# A fitted model's guesses for possibly hypothetical materials (not simulated directly)

| Formula | Space group | Case | Theory | Remark | Result |
|---|---|---|---|---|---|
| Mn3Al2As | Cmmm | - | ML-r2SCAN meta-GGA | - | shear modulus G 57 GPa |
| NaZnHf2F11 | P63/mmc | - | ML-G0W0 with spin-orbit coupling | - | predicted bandgap 10.98 eV |
| CsCaYBr6 | P-31c | at 300 K | ML-r²SCAN+rVV10 | - | isotope-pure lattice thermal conductivity (LTC) 0.44 W m⁻¹ K⁻¹ |
| a-Al0.6Zr0.4O1.7 deposited on InGaAs2 | - | - | ML-r²SCAN with hybrid band edges | a learned potential made the glass; this method failed a lab check | conduction band offset Ec(insulator) − Ec(semiconductor) 2.87 eV |
| crystalline PtTiN2 on amorphous Al2O3 with 4.5 O/nm² between them | - | - | ML-r2SCAN meta-GGA | a learned potential made the glass; this method failed a lab check | effective work function of the metal on the dielectric 5.46 eV |
| Zn0.6In0.26Hf0.09Al0.05O1.25 glass | - | - | ML-r²SCAN+rVV10 | a learned potential made the glass | Young's modulus E 103 GPa |
| monolayer GaS on Ag(111) | - | - | ML-r²SCAN+rVV10 with HSE06 band edges | this method failed a lab check | n-type barrier height 0.46 eV |
| Ba3Mg2As2Te2 | P-3m1 | - | ML-HSE06 hybrid DFT | - | predicted bandgap 1.79 eV |
| MgPd (100) [Pm-3m]/GeTe (11-20) [R3m] interface | - | - | ML-r²SCAN+rVV10 with HSE06 band edges | this method failed a lab check | n-type barrier height 0.60 eV |
| Ta16S31 | R3m | S migration by the interstitial mechanism, path: the easiest | ML-r²SCAN on a learned potential's paths | - | barrier height for migration 0.71 eV |
| Li2BaMgS3 | C2/m | (201) surface plane | ML-r2SCAN meta-GGA | - | E_surf 0.47 J/m² |
| Cd0.6875Zn0.3125Se–In0.625Al0.3125Ga0.0625As heterointerface on In0.875Al0.125P(110) | - | - | ML-HSE06+SOC | this method failed a lab check | conduction band offset Ec(second layer) − Ec(first layer) 0.25 eV |